These notes report only estimates from a machine-learned model of what the named methods would give, not calculations or measurements. Some random noise has been added.

Result for the Pd(001)/CaO(001) interface after the addition of 3.5 atoms of Al per square nanometre (remark: this method failed a lab check: a work of adhesion's change between two substrates), surrogate r2SCAN+rVV10 level, work of separation after relaxation: about 2.0 J m⁻².
We consider Ir(001)/rutile-type TiO2(100) with Cl at an areal density of 9.9 nm^-2 between film and substrate (remark: not checked against measurements), for which the surrogate DFT-r2SCAN work of separation after relaxation is 0.00 J m⁻².
The value we adopt for the surrogate DFT-r2SCAN relaxed separation work (lower of the values for leaving the impurity on the film or on the substrate) of the Ag(001)-on-Ta2B(101) interface carrying Zr impurities at 9.9e14 cm⁻² (remark: not checked against measurements) is 2.08 J m⁻².
Surrogate DFT-r2SCAN puts the interface segregation energy (lowest-energy interface site minus semiconductor bulk site) for the Ni_i defect sitting between the Sc0.6La0.4O1.5 film and the Si(001) surface (remark: an idealized interface; a learned potential made the glass) at -0.15 eV.
The surrogate DFT-r2SCAN segregation energy for an interface between PtSi and Ge(110) containing a single Al atom replacing Ge (remark: an idealized interface) is -1.7 eV.
For the Mg/SiGe(001) heterointerface hosting one vanadium atom in an interstitial position (remark: an idealized interface), the interface segregation energy (referenced to the dopant inside the semiconductor, negative if the best interface site attracts it) expected from surrogate DFT-r2SCAN is about -2.1 eV.
In the case of substitutional Sn on the Si site at the interface that Si(001) forms with TaYO4 (remark: an idealized interface; a learned potential made the glass), the segregation energy per atom (most stable interface position minus a position inside the semiconductor) from surrogate DFT-r2SCAN is -0.26 eV.
Result for the oxygen-scandium pair (O_i–Sc_i) in SeZn, surrogate DFT-HSE06 level, pair binding energy (neutral pair from neutral constituents, positive if bound): about 3.88 eV.
Modelling a vacancy with three In and one P on neighbouring lattice sites in diamond-cubic Ge (No. 227) with surrogate DFT-HSE06, one finds that the total association energy (energy released when the vacancy and all dopants come together, all species neutral) is 4.1 eV.
For Ni at the Al position complexed with an Al vacancy in AlAs, the surrogate DFT-HSE06 binding energy of the complex for neutral pair from neutral constituents (positive means attraction) is 0.17 eV.
Entry for a pair made of a carbon-on-silicon substitution and an interstitial tungsten atom in zincblende Si₀.₅Ge₀.₅ (F-43m, chemically ordered alloy): surrogate DFT-HSE06 binding energy (positive if they attract) (between neutral defects) = 0.6 eV.
For the Eb (> 0 is attractive) for neutral defects of bismuth substituting for oxygen paired with a boron interstitial in O4SiZr (I4_1/amd), surrogate DFT-HSE06 yields 2.0 eV.
The relaxed separation work (lower of the values for leaving the impurity on the film or on the substrate) for the interface between Pd(111) and polar orthorhombic hafnia-type HfO2(210) containing S at an areal density of 7.9 nm^-2 (remark: not checked against measurements), according to surrogate DFT-r2SCAN, is about 0.2 J m⁻².
[surrogate DFT-HSE06] The binding energy (neutral defects, > 0 is attractive) for Ag on Si's site next to interstitial Co in diamond cubic Si (Fd-3m) is about 1.7 eV.
